At the ML-RPBE level, the AlGaRh2(110) surface (Fm-3m, no. 225) shows a hydrogen adsorption energy calculated with the RPBE functional of -0.27 eV.

According to ML-PBEsol + SOC, IrN2PtSr2 (Pmmm, no. 47) has a bulk resistivity at room temperature of 5.1 micro-ohm cm.

According to ML-r2SCAN+rVV10 with HSE06 band edges, the BaSnO3 (110) [Pm-3m]/Si2N2O (110) [Cmc21] heterojunction has a valence band lineup (BaSnO3 measured from Si2N2O) of -0.93 eV.

At the ML-DFT-r2SCAN level, Fe10Pd2Rh5TiZn2 (P31m, no. 157) shows a plasma frequency ωp of 3.74 eV.